Rough figures, taken from calculations and perturbed at random

- β-Ga2O3 [C2/m], diffusion of O-site S via O vacancies, net charge 0: approximate DFT-r2SCAN ΔEm ([0 1 0] direction) 2.69 eV
- 4H-SiC [P63mc], C on Si's site next to N on C's site: approximate DFT-HSE06 complex binding energy for (C_Si-N_C)¹⁻ from C_Si⁰ + N_C¹⁺ + 2 e⁻ (energy released on pairing) 1.51 eV
- wurtzite GaN [P63mc], F on N's site next to O on N's site: approximate DFT-HSE06 complex binding energy for Fermi energy at mid-gap (energy released on pairing) -0.68 eV
- monoclinic ZrO2, Ta incorporated on the Zr sublattice adjacent to Ge incorporated on the Zr sublattice: approximate DFT-HSE06 complex binding energy for (Ge_Zr-Ta_Zr)¹⁺ from Ge_Zr⁰ + Ta_Zr¹⁺ (energy released on pairing) 0.13 eV
- monoclinic HfO2, W incorporated on the Hf sublattice adjacent to Si incorporated on the Hf sublattice: approximate DFT-HSE06 (remark: some electrons of Si_Hf–W_Hf(-3) may be the host's own) trap level Et − Ev (3-/2-) 5.68 eV
- cubic Sc2O3 [Ia-3], N on O's site next to Si on Sc's site: approximate DFT-HSE06 complex binding energy for Fermi energy at mid-gap (energy released on pairing) 0.61 eV
- wurtzite ZnO [P63mc], N on O's site next to interstitial Zn: approximate DFT-HSE06 trap level Et − Ev (1+/2+) -0.63 eV
- 2H-MoS2 [P63/mmc], N on S's site next to Ta on Mo's site: approximate DFT-HSE06 trap level Et − Ev (2-/1-) 0.83 eV
- zinc-blende BAs [F-43m], diffusion of As-site P via As vacancies, singly positive: approximate DFT-r2SCAN (remark: r2SCAN's barrier changed by +0.53 eV from the smaller supercell to the larger, so it may not be converged in the cell's size; The final single points moved r2SCAN's barrier by -0.16 eV, so it depends on the k-points, or on which electronic state a run finds; In r2SCAN the search met a form with two or more host atoms on other elements' sites, 4.3 eV under the path's top; In r2SCAN a state with 2 unpaired electrons is lower at the lowest form or the saddle, and no path was calculated in it) three-dimensional migration energy 5.73 eV
- InGaZnO4 [P2/m], vacant O site adjacent to a vacant In site, ordered alloy phase: approximate DFT-HSE06 (remark: the host may rearrange around v_In–v_O(+2); a lower state of v_In–v_O(+2) may be missing) trap level Et − Ev (0/2+) 0.73 eV
- zinc-blende GaAs [F-43m], diffusion of Ga-site B via Ga vacancies, triply negative: approximate DFT-r2SCAN three-dimensional migration energy 3.03 eV
- alpha-quartz SiO2 [P3221], vacant Si site adjacent to S incorporated on the O sublattice: approximate DFT-HSE06 (remark: S_O–v_Si(-4) may not be converged; v_Si(-4) may not be converged) complex binding energy for (S_O-Va_Si)⁴⁻ from S_O⁰ + Va_Si⁴⁻ (energy released on pairing) 1.53 eV
- wurtzite AlN, H interstitial adjacent to a vacant N site: approximate DFT-HSE06 trap depth Ec − Et (1-/0) 0.86 eV
- alpha-Al2O3, vacant Al site adjacent to Y incorporated on the Al sublattice: approximate DFT-HSE06 (remark: Y_Al–v_Al can rearrange into a lower defect; v_Al can rearrange into a lower defect) complex binding energy for (Y_Al-Va_Al)⁰ from Y_Al⁰ + Va_Al⁰ (energy released on pairing) 0.63 eV
- zinc-blende InP [F-43m], Si hopping between interstitial positions, doubly positive: approximate DFT-HSE06 three-dimensional migration energy 1.25 eV
- rhombohedral perovskite LaAlO3, H interstitial adjacent to a vacant La site: approximate DFT-HSE06 (remark: the host may rearrange around v_La–H_i(0)) trap level Et − Ev (2-/0) 0.36 eV